Sc2MnSe2S2 (P1) by ML-HSE → estimated E_g 1.93 eV
Cs2KRhC6N6 (P2_1/c) by ML-HSE → estimated E_g 7.10 eV
Al4Ag2O7 (Fdd2) by ML-HSE → estimated E_g 3.18 eV
PdZn2Br6 (C2/m) by ML-G0W0 with spin-orbit coupling → estimated E_g 3.13 eV
TaAlSrBaO6 (F-43m) by ML-HSE → estimated E_g 5.22 eV
MgNa2O2 (P2_1/c) by ML-G0W0 with spin-orbit coupling → estimated E_g 5.23 eV
Ni3Sr3As4 (I-43d) by ML-HSE → estimated E_g 0.00 eV
AmTeS (P2_1/c) by ML-HSE → estimated E_g 0.00 eV
BaGeV2O8 (C2/m) by ML-GW (G0W0@r2SCAN) → estimated E_g 5.65 eV
In3Li3SiTe4Se4 (P2) by ML-HSE → estimated E_g 2.29 eV
Fe2Mn2O7 (Fd-3m) by ML-GW (G0W0@r2SCAN) → estimated E_g 1.50 eV
H2SiCO (Cmc21) by ML-DD-r2SCANH with spin-orbit coupling → estimated E_g 8.02 eV
RuGa2CdSeS3 (P6_3) by ML-HSE → estimated E_g 1.70 eV
VMn2LiS4 (Pmn2_1) by ML-HSE → estimated E_g 2.10 eV
LiCrS2O8 (C2/m) by ML-HSE → estimated E_g 4.68 eV
FeCs3H7 (P-43m) by ML-HSE → estimated E_g 3.33 eV
Ta2SrNa2O7 (I4/mmm) by ML-HSE → estimated E_g 3.64 eV
Sr2Ge2Bi7B2 (I-4m2) by ML-HSE06 with spin-orbit coupling → estimated E_g 0.00 eV
potassium perrhenate (Pnma) by ML-HSE → estimated E_g 5.92 eV
Ti2Ni3As4 (P-3m1) by ML-HSE → estimated E_g 0.00 eV
BiRb4F (Cmcm) by ML-HSE → estimated E_g 0.51 eV
K4Rb2Mg2In6Te4S3 (Pmm2) by ML-HSE → estimated E_g 0.41 eV
Th2N2Se (P-3m1) by ML-HSE → estimated E_g 2.23 eV
C20H24CoBr14O4 (P-1) by ML-HSE → estimated E_g 3.53 eV
CsKMoWO7 (P-1) by ML-HSE → estimated E_g 5.35 eV
Rb2Bi2ZnSe5 (Pnma) by ML-HSE → estimated E_g 1.91 eV
CoZnIO6 (P312) by ML-HSE → estimated E_g 3.45 eV
Na6Si10O23 (Amm2) by ML-HSE → estimated E_g 6.24 eV
thallium trifluoride (Pnma) by ML-GW (G0W0@r2SCAN) → estimated E_g 3.89 eV
Cu4Zr3Ge2 (P-62m) by ML-HSE → estimated E_g 0.00 eV
Y2As4O9 (Fddd) by ML-HSE → estimated E_g 4.24 eV
C2Hg3ON5 (P21/m) by ML-HSE → estimated E_g 1.51 eV